Lu2Si2O7 in P43212, (001) surface by ML-r2SCAN => ionization potential 5.91 eV